Estimated by a model fitted to DFT

* wurtzite GaN, Cl at an interstitial site and substitutional Fe on the Ga site side by side: estimated HSE06 (remark: shallow levels aren't counted) ε(0/-1) referenced to the valence band edge 2.78 eV
* ferroelectric orthorhombic HfO2, Lu_Hf-Si_Hf pair: surrogate HSE06 (remark: shallow levels aren't counted) transition level above valence band (+2/+1) 0.42 eV
* wurtzite AlN, complex of a Ca atom occupying an Al site and Mn on the Al site: ML-estimated HSE06 (remark: shallow levels aren't counted) 0/-1 ionization level above the VBM 1.86 eV
* CuAu-I ordered InGaAs2 (P-4m2), Ba in place of one In atom paired with Mg on the In site, an ordered alloy: ML-estimated HSE06 (remark: shallow levels aren't counted) 0/-1 thermodynamic level (from VBM) 0.29 eV
* InGaZnO4 (P2/m), S on O's site next to Sc on Ga's site, an ordered alloy: ML-HSE06 (remark: shallow levels aren't counted) thermodynamic +4/+2 level above the valence band 0.63 eV
* 4H-SiC (P63mc), indium substituting for silicon next to a carbon interstitial: ML-HSE06 (remark: shallow levels aren't counted) ε(+1/0) − E_V 1.53 eV
* diamond cubic Si, Bi_Si substitutional defect adjacent to Ag at a site normally held by Si: ML-HSE06 (remark: shallow levels aren't counted) thermodynamic +1/0 level above the valence band 0.33 eV
* α-Al2O3, Cu_i interstitial next to interstitial O: surrogate HSE06 (remark: shallow levels aren't counted) ε(0/-1) − E_V 4 eV
* hexagonal BN, Si substituting for B immediately neighbouring the Sr_B substitutional defect: estimated HSE06 (remark: shallow levels aren't counted) transition level above valence band (-1/-2) 4.51 eV
* monoclinic ZrO2 (P21/c), Sr on the Zr sublattice as a nearest neighbour of Na occupying one Zr site: ML-predicted HSE06 (remark: shallow levels aren't counted) ε(-3/-5) referenced to the valence band edge 2.44 eV
* β-Si3N4, substitutional Te on the N site next to a single Ti atom replacing Si: estimated HSE06 (remark: shallow levels aren't counted) +2/+1 level, VBM-referenced 0.61 eV
* cubic diamond (C), nearest-neighbour pair of As at a site normally held by C and substitutional F on the C site: ML-HSE06 (remark: shallow levels aren't counted) +3/+2 charge-state transition energy above the VBM 0.08 eV